Surrogate-model predictions

compound; functional; remark; work of separation [J/m²]
Ti₅Se₄(110) (I4/m)/HfIr₃(100) (Pm3̄m) interface; estimated r²SCAN+rVV10; -; 2.7
P-3m1 Ta2C(01-11) on Ibam Ti6Ge5(010); estimated r²SCAN+rVV10; -; 3.1
AgBr(110) (Fm3̄m)/ZnSiAs₂(101) (I4̄2d) interface; estimated r²SCAN+rVV10; -; 0.8
ZrPtGe(001) (Pnma)/RbCl(100) (Fm3̄m) interface; estimated r²SCAN+rVV10; this method failed a lab check: work of separation; 0.5
NiAs(101̄1) (P6₃/mmc)/MgGeP₂(100) (I4̄2d) interface; estimated r²SCAN+rVV10; this method failed a lab check: work of separation; 1.5
NiTe₂(0001) (P3̄m1)/Hf₅Ge₃(0001) (P6₃/mcm) interface; estimated r²SCAN+rVV10; -; 2.5
AgLaOS(001) (P4/nmm)/SnF₄(001) (I4/mmm) interface; estimated r²SCAN+rVV10; -; 0.5
TiAl₃(112) (I4/mmm)/ZnO(101̄0) (P6₃mc) interface; estimated r²SCAN+rVV10; this method failed a lab check: work of separation; 1.9